These calculated values have been blurred a little, so none is exact

Within approximate HSE06, a complex of a S dopant on a P site and a Ga-site vacancy in zinc-blende gallium phosphide (space group F-43m, cubic) (remark: v_Ga can rearrange into a lower defect) is found to have a pairing energy for S_P^{+} + V_Ga^{2-} → (S_P–V_Ga)^{-} (positive if bound) of 1.77 eV. Within approximate HSE06, a complex of a Hf dopant on an In site and an interstitial H atom in IGZO (InGaZnO4) (space group P2/m, monoclinic) (ordered alloy) is found to have a pairing energy for neutral defects (positive if bound) of -0.28 eV. Within approximate HSE06, a complex of a Mg dopant on a Si site and antisite Si on the C sublattice in 4H-silicon carbide is found to have a pairing energy for neutral defects (positive if bound) of 1.6 eV. Zr on Al's site next to interstitial H in wurtzite AlN (space group P63mc) was studied in approximate HSE06, where its pairing energy for Zr_Al^{+} + H_i^{-} → (Zr_Al–H_i)^{0} (positive if bound) equals 1.78 eV. A complex of a N dopant on an O site and an interstitial H atom in alpha-quartz silica (space group P3_221, trigonal) was studied in approximate HSE06, where its pairing energy for neutral defects (positive if bound) equals 5.39 eV. Within approximate HSE06, a complex of a S dopant on a N site and a Zn dopant on a Ga site in wurtzite gallium nitride is found to have a pairing energy for S_N^{+} + Zn_Ga^{-} → (S_N–Zn_Ga)^{0} (positive if bound) of 0.89 eV. A complex of a C dopant on an Al site and an Y dopant on an Al site in alpha-alumina was studied in approximate HSE06 (remark: C_Al–Y_Al(-4) has rearranged away from the named sites; the host may rearrange around C_Al–Y_Al(-4); the host may rearrange around C_Al(-3)), where its pairing energy for C_Al^{3-} + Y_Al^{0} + e⁻ → (C_Al–Y_Al)^{4-} (positive if bound) equals 2.56 eV. A complex of an Al dopant on a Zr site and an interstitial H atom in HZO (HfZrO4) (space group Pc, monoclinic) (ordered alloy) was studied in approximate HSE06, where its pairing energy for neutral defects (positive if bound) equals 4.81 eV. A complex of a La dopant on a Hf site and a Zr dopant on a Hf site in hafnium oxide (HfO2) (space group Pca2_1, orthorhombic) was studied in approximate HSE06 (remark: the host may rearrange around La_Hf–Zr_Hf(+2); the host may rearrange around La_Hf(+2)), where its pairing energy for La_Hf^{2+} + Zr_Hf^{0} → (La_Hf–Zr_Hf)^{2+} (positive if bound) equals -0.28 eV. A complex of a S-site vacancy and an interstitial H atom in 2H-molybdenum disulfide (space group P6_3/mmc, hexagonal) was studied in approximate HSE06, where its pairing energy for V_S^{-} + H_i^{0} → (V_S–H_i)^{-} (positive if bound) equals 1.99 eV. A complex of an Al dopant on a Zn site and a Li dopant on a Zn site in cubic zinc selenide was studied in approximate HSE06, where its pairing energy for neutral defects (positive if bound) equals 3.16 eV. A complex of an O-site vacancy and an interstitial H atom in monoclinic zirconia was studied in approximate HSE06 (remark: the atom fills the vacancy), where its pairing energy for V_O^{+} + H_i^{-} → (V_O–H_i)^{0} (positive if bound) equals 1.79 eV. Within approximate HSE06, Al on Sc's site next to a vacancy of Sc in cubic Sc2O3 (space group Ia-3) is found to have a pairing energy for Al_Sc^{0} + V_Sc^{0} → (Al_Sc–V_Sc)^{0} (positive if bound) of 0.13 eV. Within approximate HSE06, a complex of a Ta dopant on a W site and an interstitial H atom in 2H-tungsten disulfide (space group P6_3/mmc, hexagonal) is found to have a pairing energy for neutral defects (positive if bound) of 2.12 eV. F on O's site next to P on Si's site in Si2N2O (space group Cmc21) was studied in approximate HSE06, where its pairing energy for F_O^{-} + P_Si^{+} → (F_O–P_Si)^{0} (positive if bound) equals 2.39 eV. Within approximate HSE06, a complex of a Mg-site vacancy and an interstitial H atom in magnesium oxide (MgO) (space group Fm-3m, cubic) is found to have a pairing energy for neutral defects (positive if bound) of 7.19 eV.